Estimates, from a fitted model

# ML-estimated fundamental gap [eV]; ML-estimated Debye temperature Θ_D [K]
Li₃PSe₃S is 2.7 238
Pb0.4Fe0.6SbO2I is 1.9 182
GdCrS₁.₈Se₁.₂ is 0.8 298
SnH₆C₂Br₂ is 3.7 165
TlCr₅S₇.₉₇Te₀.₀₃ is 1.0 317
LaBi2I0.1Cl0.9O4 is 2.3 270
RbSeTeCr is 1.1 217
Cr₀.₀₁Mn₀.₉₉F₂ is 9.2 390